1. Ho (0001) on Zn₂PN₃ (100): ML-r²SCAN+rVV10 (remark: this method failed a lab check) ideal work of separation (W_sep) 2.77 J/m²
2. Sb₂Te (0001) on CaCrO₄ (101): ML-r²SCAN+rVV10 (remark: this method failed a lab check) ideal work of separation (W_sep) 0.28 J/m²
3. Cmcm LaRh(010) on P4/mmm TiAl(101): ML-r²SCAN+rVV10 (remark: this method failed a lab check) ideal work of separation (W_sep) 2.20 J/m²
4. R-3m Sr3V2O8(0001) on Pmn21 Ag3PS4(010): ML-r²SCAN+rVV10 (remark: this method failed a lab check) ideal work of separation (W_sep) 0.46 J/m²
5. cubic TaN (100) on SrO (100): ML-r²SCAN+rVV10 (remark: this method failed a lab check) ideal work of separation (W_sep) 0.89 J/m²
6. GaAs (110) on La₂O₂Te (103): ML-r²SCAN+rVV10 (remark: this method failed a lab check) ideal work of separation (W_sep) 0.55 J/m²
7. RbF (100) on CrB (021): ML-r²SCAN+rVV10 (remark: this method failed a lab check) ideal work of separation (W_sep) 0.78 J/m²
8. Dy₂O₃ (110) on ZnO (101̄0): ML-r²SCAN+rVV10 (remark: this method failed a lab check) ideal work of separation (W_sep) 1.80 J/m²
9. VIr₃ (110) on Y₃TaO₇ (110): ML-r²SCAN+rVV10 (remark: this method failed a lab check) ideal work of separation (W_sep) 2.31 J/m²
10. Im-3m Li(100) on Pm-3m PaIr3(100): ML-r²SCAN+rVV10 (remark: this method failed a lab check) ideal work of separation (W_sep) 3.44 J/m²
11. TmTl (111) on LaOS (201): ML-r²SCAN+rVV10 (remark: this method failed a lab check) ideal work of separation (W_sep) 2.55 J/m²
12. MgF₂ (110) on TiO (001), coincidence cell 3: ML-r²SCAN+rVV10 (remark: this method failed a lab check) ideal work of separation (W_sep) 1.07 J/m²
13. Pmc21 ScAlN2(010) [wurtzite (10-10)] on P63/mmc MoTe2(0001): ML-r²SCAN+rVV10 (remark: this method failed a lab check) ideal work of separation (W_sep) 0.66 J/m²
14. cubic ZrO₂ (111) on ZnAl₂O₄ (100): ML-r²SCAN+rVV10 (remark: this method failed a lab check) ideal work of separation (W_sep) 2.53 J/m²
15. SrBi₂O₄ (100) on Ge (111): ML-r²SCAN+rVV10 (remark: this method failed a lab check) ideal work of separation (W_sep) 0.62 J/m²
16. Cu₃Sn (100) on KNdTe₂ (101̄1), coincidence cell 2: ML-r²SCAN+rVV10 (remark: this method failed a lab check) ideal work of separation (W_sep) 0.54 J/m²